Approximate values: calculated results with some random noise added.

System: the manganese–scandium complex (Mn_Ga–Sc_Ga) in hexagonal GaN; functional: approximate HSE; pairing energy for neutral defects (energy cost of separating the pair): 0.06 eV.
Result for the zinc–vacancy complex (Zn_Ga–v_Ga) in hexagonal GaN (remark: Zn_Ga–v_Ga(-4) may not be converged; Zn_Ga–v_Ga can rearrange into a lower defect), approximate r²SCAN level, pairing energy for Zn_Ga[-] + v_Ga[3-] → (Zn_Ga-v_Ga)[4-] (energy cost of separating the pair): about -1.53 eV.
The pairing energy for Mo_In[+] + v_In[-] → (Mo_In-v_In)[0] (energy cost of separating the pair) for the molybdenum–vacancy complex (Mo_In–v_In) in bixbyite In2O3 (Ia-3), according to approximate r²SCAN, is about 4.5 eV.
The approximate HSE number for the acceptor level (0/-) below E_c of In on Zn's site next to a vacancy of Zn in wurtzite ZnO (P63mc) is about 1.71 eV.
At the approximate r2SCAN (VASP, relaxed) level, the segregation energy relative to the bulk for the Sn_Si defect coordinated to 2 Ti and 3 Si at site 3 in plane 2 of Si/a-Ti0.50Si0.50 junction sample 23 is -0.23 eV.
With exchange and correlation described by approximate HSE, the metastable transition level (4+/3+) above E_v for C on O's site next to F on O's site in HfO2 (Pca21) is 2.67 eV.
For diffusion of the Ga_Y-v_Y complex in Y2O3 (Ia-3, bixbyite, -3 charge state), the approximate HSE highest TS energy among impurity hops is about 1.98 eV.
Result for W0.75Mo0.25Se2/hafnium nitride chloride bilayer, approximate r2SCAN+rVV10 with HSE06 band edges level, conduction band lineup (Mo0.25W0.75Se2 measured from HfNCl): 0.7 eV.
Evaluating the donor level (+/0) above E_v for Ga on Hf's site next to interstitial H in HfZrO4 (Pc, an ordered alloy) with approximate HSE gives about 0.43 eV.
The approximate HSE prediction for the pairing energy for neutral defects (energy cost of separating the pair) of Al on Zn's site next to a vacancy of Zn in wurtzite ZnO (P63mc) is about 3.17 eV.
